## trigonal Pd$_5$Ni (space group P$\bar{3}$m1, #164)
ML-r²SCAN results
predicted bandgap energy: 0.00 eV

## orthorhombic CeTl$_3$Te$_4$ (space group Cmmm, #65)
ML-r2SCAN+rVV10 results
predicted bandgap energy: 0.00 eV

## Ti11Nb18Ga2RuO48 (space group P1)
ML-r2SCAN+U results
predicted bandgap energy: 0.51 eV

## CsTbO2 (space group P63/mmc)
ML-r2SCAN+rVV10 results
remark: 4f levels left out
predicted bandgap energy: 3.33 eV

## tetragonal MnAu$_9$As$_2$Se$_{12}$ (space group I$\bar{4}$2m, #121)
ML-r²SCAN results
predicted bandgap energy: 0.00 eV

## orthorhombic In$_2$Ir (space group Fddd, #70)
ML-r²SCAN results
predicted bandgap energy: 0.00 eV

## Rb3Ra3InIrI15 (space group Amm2)
ML-vdW-DF-cx results
predicted bandgap energy: 1.02 eV

## monoclinic AuSr$_2$Ge$_2$ (space group C2/m, #12)
ML-r²SCAN results
predicted bandgap energy: 0.00 eV